Surrogate-model predictions

Calculations on R-3m PtCoO2(0001) on Fm-3m Rh(110) with estimated r²SCAN+rVV10 yield an ideal work of separation of 5.31 J/m². Calculations on Ti2AlN(0001) [P63/mmc] grown on FeNi3(110) [Pm-3m] with estimated r²SCAN+rVV10 yield an ideal work of separation of 5.17 J/m². With estimated r²SCAN+rVV10, we obtain for Sb(0001) [R-3m] grown on Ti5Te4(110) [I4/m] an ideal work of separation of 0.46 J/m². Calculations on CdTe(111)A [F-43m] grown on SmSI(0001) [R-3m] with estimated r²SCAN+rVV10 yield an ideal work of separation of 0.25 J/m². Calculations on HoMg(100) [Pm-3m] grown on Ba2ZnSb2(011) [Ibam] with estimated r²SCAN+rVV10 (remark: this method failed a lab check: work of separation) yield an ideal work of separation of 1.5 J/m². With estimated r²SCAN+rVV10, we obtain for SmRh(110) [Pm-3m] grown on Pt2Te3(0001) [R-3m] an ideal work of separation of 1.62 J/m². Calculations on P63/mmc TiSe(10-10) on C2/m HgCdO2(11-1) with estimated r²SCAN+rVV10 (remark: this method failed a lab check: work of separation) yield an ideal work of separation of 2.57 J/m². With estimated r²SCAN+rVV10, we obtain for Cr3C2(100) [Pnma] grown on NbIr(110) [P4/mmm] an ideal work of separation of 5.52 J/m². Calculations on P-3m1 Ta2C(01-11) on I-42d ZnSiAs2(100) with estimated r²SCAN+rVV10 (remark: this method failed a lab check: work of separation) yield an ideal work of separation of 1.71 J/m². Calculations on Amm2 BaTiO3(100) on Pnma Sb2S3(101) with estimated r²SCAN+rVV10 yield an ideal work of separation of 0.56 J/m². Calculations on CaNb2O4(010) [Pbcm] grown on LaInO3(110) [Pnma] with estimated r²SCAN+rVV10 yield an ideal work of separation of 2.05 J/m². With estimated r²SCAN+rVV10, we obtain for Pt(111) on top of Mo2C(110) (remark: this method has passed no lab check, and failed one on pairs that react) an ideal work of separation of 4.54 J/m². With estimated r²SCAN+rVV10, we obtain for IrO2(110) [P42/mnm] grown on Fe(110) [Im-3m] an ideal work of separation of 3.44 J/m². With estimated r²SCAN+rVV10, we obtain for Ni(110) [Fm-3m] grown on AuZn(100) [Pm-3m] an ideal work of separation of 3.82 J/m². With estimated r²SCAN+rVV10, we obtain for BaS3(100) [P-421m] grown on SrS(100) [Fm-3m] an ideal work of separation of 0.45 J/m². Calculations on Ni3Se2(01-12) [R32] grown on BaBiO3(10-1) [C2/m] with estimated r²SCAN+rVV10 (remark: this method failed a lab check: work of separation) yield an ideal work of separation of 1.2 J/m². With estimated r²SCAN+rVV10, we obtain for Sc2C(0001) [P-3m1] grown on ScSi(111) [Cmcm] an ideal work of separation of 2.33 J/m². With estimated r²SCAN+rVV10, we obtain for Nb4N5(001) [I4/m] grown on K2PdCl4(001) [P4/mmm] (remark: this method failed a lab check: work of separation) an ideal work of separation of 1.03 J/m². With estimated r²SCAN+rVV10, we obtain for TaN(10-10) [P-6m2] grown on GaN(100) [F-43m] (remark: this method failed a lab check: work of separation) an ideal work of separation of 1.87 J/m². With estimated r²SCAN+rVV10, we obtain for Ti2GaN(10-10) [P63/mmc] grown on In(101) [I4/mmm] an ideal work of separation of 1.52 J/m². Calculations on Al(100) [Fm-3m] grown on KI(110) [Fm-3m] with estimated r²SCAN+rVV10 (remark: this method failed a lab check: work of separation) yield an ideal work of separation of 0.27 J/m². With estimated r²SCAN+rVV10, we obtain for CoPt(100) [P4/mmm] grown on Sn(100) [I41/amd] an ideal work of separation of 3.26 J/m². With estimated r²SCAN+rVV10, we obtain for LiTl(100) [Pm-3m] grown on YCuS2(001) [Pnma] (remark: this method failed a lab check: work of separation) an ideal work of separation of 0.88 J/m². With estimated r²SCAN+rVV10, we obtain for LaOBr(001) [P4/nmm] grown on BaHBr(001) [P4/nmm] an ideal work of separation of 0.21 J/m². Calculations on Pm-3m MgPd(100) on P63/mmc Sr(10-10) with estimated r²SCAN+rVV10 yield an ideal work of separation of 2.29 J/m². With estimated r²SCAN+rVV10, we obtain for KLaS2(10-14) [R-3m] grown on Si(100) [Fd-3m] an ideal work of separation of 0.82 J/m². With estimated r²SCAN+rVV10, we obtain for NiSi(001) [Pnma] grown on HfH2(101) [I4/mmm] an ideal work of separation of 2.8 J/m². With estimated r²SCAN+rVV10, we obtain for NaBr(110) [Fm-3m] grown on HfS3(001) [P21/m] an ideal work of separation of 0.2 J/m². Calculations on PtGe2(110) [Pnnm] grown on TiAlN2(001) [P4/mmm] [rock salt (100)] with estimated r²SCAN+rVV10 yield an ideal work of separation of 1.75 J/m². Calculations on Co(0001) [P63/mmc] grown on KErTe2(11-20) [R-3m] with estimated r²SCAN+rVV10 (remark: this method failed a lab check: work of separation) yield an ideal work of separation of 1.37 J/m². Calculations on Pd7Se4(010) [P21212] grown on BeSe(110) [F-43m] with estimated r²SCAN+rVV10 (remark: this method failed a lab check: work of separation) yield an ideal work of separation of 1.01 J/m². With estimated r²SCAN+rVV10, we obtain for Cu(111) [Fm-3m] grown on VIr3(111) [Pm-3m] an ideal work of separation of 4.04 J/m².